Ce(001) on HfO2(101) (tetragonal zirconia structure) was studied in ML-r2SCAN+rVV10 with HSE06 band edges, where its n-SBH equals 1.52 eV.

Within ML-HSE06 hybrid DFT, FeAsO4 (space group P6422) is found to have a high-frequency dielectric constant ε_∞ of 2.90.

the Sc-Al-Ga-Ni compound Sc4Al15GaNi4 (space group Im-3m) was studied in ML-r2SCAN meta-GGA, where its predicted band-gap energy equals 0.00 eV.

the Li-Zn-Ni-Pd compound Li3Zn8Ni2Pd (space group Fm-3m) was studied in ML-r2SCAN, from the Fermi surface, where its average plasma frequency equals 5.47 eV.

The (10-12) facet of rubidium nickel indium chloride (RbNiInCl6) (space group P312) was studied in ML-r2SCAN+U+rVV10, where its surface energy equals 0.28 J m⁻².

Within ML-r2SCAN meta-GGA, cobalt arsenide sulfide (space group P213) is found to have an ε_s of 22.4.

Al3Co on amorphous ZrO2 was studied in ML-r2SCAN meta-GGA (remark: a learned potential made the glass; this method failed a lab check), where its EWF equals 3.65 eV.

amorphous SiYAlON (20.9 at.% Si, 11 at.% Y, 7.5 at.% Al, 42.4 at.% O and 18.2 at.% N) was studied in ML-r2SCAN+rVV10 (remark: a learned potential made the glass), where its Young's modulus E equals 125 GPa.

The (311) facet of KSF (space group Fm-3m) was studied in ML-r2SCAN meta-GGA, where its surface energy equals 0.22 J m⁻².

LiEu2(CN2)Cl3 (space group Fd-3m) was studied in ML-r2SCAN meta-GGA, where its average electron effective mass equals 0.80 m_e.

Within ML-r2SCAN meta-GGA, Ag2ZnO4 (space group Fddd) (remark: without LO-TO splitting) is found to have a maximum zone-center phonon frequency (no LO-TO splitting) of 612 cm-1.

Within ML-r2SCAN meta-GGA, scandium gallium oxide (ScGaO) (space group P-1) is found to have a free-carrier plasma frequency of 4.00 eV.

Within ML-r2SCAN+rVV10, Li2CaMg3In2Te8Se3 (space group C2) is found to have a ΔE_f of -0.90 eV per atom.

Within ML-r2SCAN+rVV10, Hg14CdTe15 (space group Pm) (remark: without LO-TO splitting) is found to have a maximum zone-center phonon frequency (no LO-TO splitting) of 153 cm-1.

Within ML-r2SCAN meta-GGA, the Ag-Au-Bi compound Ag4Au2Bi3 (space group C2/m) is found to have a B_0 of 75 GPa.

The (310) facet of Ba-Pd-Pt compound Ba12Pd5Pt (space group C2/m) was studied in an ML model of the study of adsorption in HSE06 (starting from r2SCAN's structures), where its HSE06 ΔE_ads(H) equals -0.53 eV.